Machine-learning estimates, not calculations

{"formula": "rhombohedral perovskite LaAlO3", "case": "complex of Mg substituting for Al and a Mn_La substitution", "xc": "ML-predicted HSE06", "pair binding energy (Mg_Al(-1) + Mn_La(+1) → Mg_Al–Mn_La(0)) [eV]": 0.52}
{"formula": "β-Ga2O3", "case": "1NN complex of Cd on the Ga sublattice with the Si_Ga substitutional defect", "xc": "estimated HSE06", "binding energy (positive if they attract) (between neutral defects) [eV]": 3.84}